formula	space group	method	vibrational free energy (50 K) [meV/atom]
YSc₇Si₈Rh₄	R-3m	ML-r2SCAN meta-GGA	41.2
Ca2Pt3S8	R-3m	ML-r2SCAN meta-GGA	43.2
NiSc2O4	Ima2	ML-r²SCAN+U	66.8
Ba2SrTb3Ag3Se9	Cmcm	ML-r²SCAN+rVV10	19.8
Rb2NaAlF6	Fm-3m	ML-r2SCAN meta-GGA	47.9
Pb8Ti15MoO40	Cm	ML-r2SCAN meta-GGA	62.9
Nd₂OS₂	Pnma	ML-r2SCAN meta-GGA	39.4
Zn₂VO₇As	Cm	ML-r2SCAN meta-GGA	71.1
MoVAgTeO₈	P2/c	ML-r2SCAN meta-GGA	67.0
GaMg₂₂La₆	Fm-3m	ML-r2SCAN meta-GGA	28.6
V₃MgSi₂O₈	R-3m	ML-r²SCAN+U	84.7
Ga₂GeO₅	Cmcm	ML-r2SCAN meta-GGA	73.8
lutetium oxide hydroxide (LuO(OH))	P2₁/m	ML-r2SCAN meta-GGA	121.3
Sc18BiAs10P6PtS3	P-3m1	ML-r2SCAN meta-GGA	37.2
In₂ZnSe₃S	P1	ML-r2SCAN meta-GGA	27.6
tantalum triselenide (TaSe₃)	P2₁/m	ML-r²SCAN+rVV10	29.4
YSbO₄	P2₁/c	ML-r2SCAN meta-GGA	68.6
In₂AgPS₂	I-4m2	ML-r²SCAN+rVV10	32.6
Sn₃Pt	Pnma	ML-r2SCAN meta-GGA	18.1
Co₃FeZr₃CeSi₇	I4/mmm	ML-r2SCAN meta-GGA	46.3
AlSr₂Si₂O₆N	P-42₁m	ML-r2SCAN meta-GGA	84.5
ZrB2	Pmmn	ML-r2SCAN meta-GGA	89.0
double perovskite FeCa₂SbO₆	-	ML-r²SCAN+U	64.2
Sm2I5	P21/m	ML-r²SCAN+rVV10	14.0
MgCa₂B₆P₃	Cmc2₁	ML-r²SCAN+rVV10	81.6
Ba2MnP2	Cmc21	ML-r²SCAN+rVV10	27.2
BiLaO₂Te	I4mm	ML-r2SCAN meta-GGA	34.9
Au₂PdHgBe	P4/mmm	ML-r2SCAN meta-GGA	25.0
InSr₆O₈	Fm-3m	ML-r2SCAN meta-GGA	42.4
V₂SiSn₂Mo₂O₁₆	Pc	ML-r²SCAN+U	78.2
NbBi₆O₈	Fm-3m	ML-r2SCAN meta-GGA	42.7
Cr₄BeCuSe₈	F-43m	ML-r2SCAN meta-GGA	35.5